Q: What does ML-r2SCAN give for Ca3LaP2N (Immm) (remark: without LO-TO splitting)?
A: The highest-frequency Γ mode without LO–TO splitting is 484 1/cm.